Provenance: each value below was estimated by a machine-learned model emulating the named method, and none was calculated or measured. Some random noise has been added.

The ML-predicted HSE06 data give the overall binding energy for the Be2BiV cluster in diamond-cubic germanium (Fd-3m) (remark: all defects neutral) as 3.1 eV.
If you need the total binding energy (energy released on assembling the neutral cluster from isolated neutral defects) for a cluster of one Mg and two N substituted next to a vacancy in diamond-cubic Ge (Fd-3m), ML-predicted HSE06 gives 4.7 eV.
The association energy (neutral defects, isolated defects minus complex) obtained with ML-predicted HSE06 for the Pd_Si-Zn_i complex in zinc-blende SiGe (ordered alloy) is 1.9 eV.
Here the pairing energy (neutral pair from neutral constituents, energy cost of separating the pair) for a vacancy of Ge next to Pd on Ge's site in zinc-blende SiGe (F-43m, an ordered alloy) is given by ML-predicted HSE06 as about 1.8 eV.
The ML-predicted HSE06 data give the E_bind (neutral defects, energy cost of separating the pair) for a gallium-on-silicon substitution complexed with ruthenium in an interstitial position in zinc blende SiGe (an ordered alloy) as 1.2 eV.
Modelling Br on Si's site next to interstitial H in diamond cubic Si (Fd-3m) with ML-predicted HSE06, one finds that the pair binding energy (energy released on pairing) for neutral pair from neutral constituents is about 1.83 eV.
For the Ta_i defect held at the dopant-decorated vacancy C4V in diamond cubic Si (Fd-3m) (remark: all defects neutral), the interstitial trapping energy expected from ML-predicted HSE06 is 4.04 eV.
The value we adopt for the ML-predicted HSE06 pair binding energy (neutral pair from neutral constituents, positive if bound) of F on Ge's site next to Na on Ge's site in zinc-blende SiGe (F-43m, an ordered alloy) is 2.78 eV.
We consider Hf on Ge's site next to interstitial C in diamond-cubic Ge (Fd-3m), for which the ML-predicted HSE06 pair binding energy (positive means attraction) for neutral pair from neutral constituents is about 1.87 eV.
